Neural-network predictions:

formula; method; remark; ε(0)
amorphous Zr42Al29Hf29 oxide; ML-DFT-r2SCAN; a learned potential made the glass; 18.3
amorphous niobium hafnium silicon oxide (Hf/(Nb+Hf+Si) = 0.32, Si/(Nb+Hf+Si) = 0.27); ML-DFT-r2SCAN; a learned potential made the glass; 13.3
amorphous HfAlSiON (19.9 at.% Hf, 14.9 at.% Al, 6.6 at.% Si, 24.6 at.% O and 33.9 at.% N); ML-DFT-r2SCAN; a learned potential made the glass; 16.6
amorphous Al62La26Zr12 oxide; ML-DFT-r2SCAN; a learned potential made the glass; 14.8
amorphous SiBON (24.2 at.% Si, 11.9 at.% B, 59.5 at.% O and 4.5 at.% N); ML-DFT-r2SCAN; a learned potential made the glass; 3.82
amorphous hafnium titanium zirconium yttrium oxide (Ti/(Hf+Ti+Zr+Y) = 0.3, Zr/(Hf+Ti+Zr+Y) = 0.23, Y/(Hf+Ti+Zr+Y) = 0.14); ML-DFT-r2SCAN; a learned potential made the glass; 22.7
amorphous Lu65Si35 oxynitride with 48% N; ML-DFT-r2SCAN; a learned potential made the glass; 14.7
amorphous bismuth tellurium oxide (Te/(Bi+Te) = 0.47); ML-DFT-r2SCAN; a learned potential made the glass; 26.1
amorphous germanium calcium oxide (Ca/(Ge+Ca) = 0.43); ML-DFT-r2SCAN; a learned potential made the glass; 10.2
amorphous Sn63Ga23Zr9As5 oxide; ML-DFT-r2SCAN; a learned potential made the glass; 14.3
amorphous zinc indium gallium germanium oxide (In/(Zn+In+Ga+Ge) = 0.16, Ga/(Zn+In+Ga+Ge) = 0.1, Ge/(Zn+In+Ga+Ge) = 0.09); ML-DFT-r2SCAN; a learned potential made the glass; 12.8
amorphous tantalum germanium oxide (Ta₀.₇₆Ge₀.₂₄O₂.₃₈); ML-DFT-r2SCAN; a learned potential made the glass; 15.0
amorphous silicon zirconium aluminum strontium oxide (Zr/(Si+Zr+Al+Sr) = 0.29, Al/(Si+Zr+Al+Sr) = 0.07, Sr/(Si+Zr+Al+Sr) = 0.05); ML-DFT-r2SCAN; a learned potential made the glass; 7.9
amorphous hafnium lutetium aluminum oxide (Lu/(Hf+Lu+Al) = 0.2, Al/(Hf+Lu+Al) = 0.06); ML-DFT-r2SCAN; a learned potential made the glass; 17.6
amorphous titanium tantalum barium niobium oxide (Ta/(Ti+Ta+Ba+Nb) = 0.24, Ba/(Ti+Ta+Ba+Nb) = 0.22, Nb/(Ti+Ta+Ba+Nb) = 0.12); ML-DFT-r2SCAN; a learned potential made the glass; 21.0
amorphous Ga-Ge-Se-Te (20 at.% Ge, 13 at.% Se and 10 at.% Te, balance Ga); ML-DFT-r2SCAN; a learned potential made the glass; 19.8
amorphous Si-Ti-O (cation ratio Si:Ti = 78:22); ML-DFT-r2SCAN; a learned potential made the glass; 5.24
amorphous Ge48Te23Se29; ML-DFT-r2SCAN; a learned potential made the glass; 25.3
amorphous zinc aluminum titanium oxide (Al/(Zn+Al+Ti) = 0.27, Ti/(Zn+Al+Ti) = 0.15); ML-DFT-r2SCAN; a learned potential made the glass; 13.3
amorphous La78Mo22 oxide; ML-DFT-r2SCAN; a learned potential made the glass; 23.0
amorphous Ge28Ag33Te31S8; ML-DFT-r2SCAN; a learned potential made the glass; 26.5
amorphous indium silicon gallium oxide (Si/(In+Si+Ga) = 0.29, Ga/(In+Si+Ga) = 0.27); ML-DFT-r2SCAN; a learned potential made the glass; 10.7
amorphous Ni56Hf16Ta14Ti14 oxide; ML-DFT-r2SCAN; a learned potential made the glass; 17.4
amorphous S-In-Ge (11 at.% In and 10 at.% Ge, balance S); ML-DFT-r2SCAN; a learned potential made the glass; 8.2